AsV₂Se₂S₄ (space group R3m) by ML-r²SCAN+rVV10 → bulk modulus B0 38.7 GPa
HfZr₂Ni (space group Pnma) by ML-DFT-r2SCAN → bulk modulus B0 111 GPa
P₆Cr₂O₁₅ (space group P4₂/m) by ML-r²SCAN+rVV10 → bulk modulus B0 49.7 GPa
WNiPt (space group Imm2) by ML-DFT-r2SCAN → bulk modulus B0 299 GPa
Mn₂Co₂NiSnAl₂ (space group P4̄m2) by ML-DFT-r2SCAN → bulk modulus B0 146 GPa
F₆RuCl₁₀ (space group P1̄) by ML-r²SCAN+rVV10 → bulk modulus B0 11.4 GPa
ordered Mg₀.₂₅Zn₀.₇₅ZrFeRu (space group Pm) by ML-r²SCAN+rVV10 → bulk modulus B0 151 GPa
Cr₃B₄ (space group Immm) by ML-DFT-r2SCAN → bulk modulus B0 228 GPa
Zr₆RuGa₂ (space group Amm2) by ML-DFT-r2SCAN → bulk modulus B0 115 GPa
RbBa₃Te₃Br (space group P4/mmm) by ML-r²SCAN+rVV10 → bulk modulus B0 26.0 GPa
PdPt₂Zn₈ (space group Immm) by ML-DFT-r2SCAN → bulk modulus B0 133 GPa
TlBaPO₄ (space group P6₃) by ML-DFT-r2SCAN → bulk modulus B0 46.1 GPa
Sr₂Ge₃O₈ (space group C2/m) by ML-r²SCAN+U → bulk modulus B0 135 GPa
TiIr₄ (space group I4/m) by ML-DFT-r2SCAN → bulk modulus B0 324 GPa
Ta₃TiPd₈Se₁₂ (space group P2₁/m) by ML-r²SCAN+rVV10 → bulk modulus B0 49.3 GPa
Zr2SnTe2 (space group R-3m) by ML-r²SCAN+rVV10 → bulk modulus B0 38.0 GPa
TlNi₁₅IrGe₇O₃₂ (space group R3m) by ML-r²SCAN+U → bulk modulus B0 196 GPa
LuAgSn (space group F-43m) by ML-r²SCAN+rVV10 → bulk modulus B0 83 GPa
Ir₃PdTe₄ (space group P4̄m2) by ML-r²SCAN+rVV10 → bulk modulus B0 113 GPa
CrSiCN (space group Fm3̄m) by ML-DFT-r2SCAN → bulk modulus B0 262 GPa
Ti₂Zr₂O (space group P4/mmm) by ML-DFT (LDA) → bulk modulus B0 154 GPa
La₃GdY₈NiGe₂₀Pt₃ (space group Fm3̄m) by ML-DFT-r2SCAN → bulk modulus B0 89 GPa
HfNb₂InWC₃ (space group P3̄m1) by ML-DFT-r2SCAN → bulk modulus B0 215 GPa
PdAg₂Au₂ (space group P1̄) by ML-DFT-r2SCAN → bulk modulus B0 137 GPa